Estimates for ideal, clean interfaces

ML-predicted r2SCAN+rVV10 run on Ir(111)/α-cristobalite-type SiO2(101) (remark: this method failed a lab check: a work of adhesion's change between two substrates) finished: work of interfacial separation per unit area = 0.42 J/m^2
ML-predicted r2SCAN+rVV10 run on orthorhombic CrSBr(001) covered by tetragonal Mn2Au(001) (remark: this method failed a lab check: work of separation) finished: interface separation energy = 0.57 J/m^2
ML-predicted r2SCAN+rVV10 run on P63/mmc CuS(0001) on P63/mmc Mg(0001) finished: interface separation energy = 2.7 J/m^2
ML-predicted r2SCAN+rVV10 run on monoclinic LaTaO4(001) covered by orthorhombic Sr2Ta2O7(010) finished: interface separation energy = 1.45 J/m^2
ML-predicted r2SCAN+rVV10 run on orthorhombic Hf3AlN(010) covered by hexagonal Ru(10-10) finished: interface separation energy = 5.27 J/m^2
ML-predicted r2SCAN+rVV10 run on Nb(110)/Sc-ended ScB2(11−21) (remark: this method has passed no lab check, and failed one on pairs that react) finished: work of interfacial separation per unit area = 2.72 J/m^2
ML-predicted r2SCAN+rVV10 run on Zn(0001)/YVO4(110) (remark: this method failed a lab check: a work of adhesion's change between two substrates) finished: work of interfacial separation per unit area = 0.43 J/m^2
ML-predicted r2SCAN+rVV10 run on trigonal La2O2S(01-11) covered by tetragonal BaTiO3(100) finished: interface separation energy = 1.51 J/m^2
ML-predicted r2SCAN+rVV10 run on cubic YZn(110) covered by cubic LaTe(100) finished: interface separation energy = 1.25 J/m^2
ML-predicted r2SCAN+rVV10 run on orthorhombic CaTi2O4(010) covered by cubic MgAg(110) finished: interface separation energy = 1.68 J/m^2
ML-predicted r2SCAN+rVV10 run on orthorhombic Zr3AlN(010) covered by tetragonal Sn(100) finished: interface separation energy = 2.97 J/m^2
ML-predicted r2SCAN+rVV10 run on monoclinic NdS2(010) covered by t-ZrO2(001) finished: interface separation energy = 0.94 J/m^2
ML-predicted r2SCAN+rVV10 run on Fd-3m SrPd2(100) on Cmc21 Bi2GeO5(100) (remark: this method failed a lab check: work of separation) finished: interface separation energy = 1.65 J/m^2
ML-predicted r2SCAN+rVV10 run on D019 Ti3Al(10-10) covered by fcc Cu(110) finished: interface separation energy = 3.42 J/m^2
ML-predicted r2SCAN+rVV10 run on cubic Laves phase MgCu2(100) covered by tetragonal WSi2(001) finished: interface separation energy = 2.97 J/m^2
ML-predicted r2SCAN+rVV10 run on Fd-3m LaNi2(111) on P-3m1 SrMg2As2(0001) (remark: this method failed a lab check: work of separation) finished: interface separation energy = 1.23 J/m^2
ML-predicted r2SCAN+rVV10 run on NiAl(110)/CaSnO3(001) (remark: this method failed a lab check: a work of adhesion's change between two substrates) finished: work of interfacial separation per unit area = 2.01 J/m^2
ML-predicted r2SCAN+rVV10 run on Ba(110) on ZrO2(100) (polar orthorhombic hafnia structure) (remark: this method failed a lab check: a work of adhesion's change between two substrates) finished: work of interfacial separation per unit area = 1.4 J/m^2
ML-predicted r2SCAN+rVV10 run on NaCl-type KI(100) covered by inverse perovskite Ti3InN(111) (remark: this method failed a lab check: work of separation) finished: interface separation energy = 0.47 J/m^2
ML-predicted r2SCAN+rVV10 run on monoclinic MoTe2(001) covered by face-centered cubic Pd(100) finished: interface separation energy = 1.8 J/m^2
ML-predicted r2SCAN+rVV10 run on anti-ThCr2Si2-type Gd2BiO2(103) covered by tetragonal V8N(100) finished: interface separation energy = 3.13 J/m^2
ML-predicted r2SCAN+rVV10 run on cubic antiperovskite Sr3BiN(110) covered by tetragonal Ti3Ge(110) (remark: this method failed a lab check: work of separation) finished: interface separation energy = 1.5 J/m^2
ML-predicted r2SCAN+rVV10 run on bcc Cr(111) covered by pyrochlore Bi2Ru2O7(111) finished: interface separation energy = 3.66 J/m^2
ML-predicted r2SCAN+rVV10 run on tetragonal Ba4Sb2O(001) covered by fcc Cu(111) (remark: this method failed a lab check: work of separation) finished: interface separation energy = 1.14 J/m^2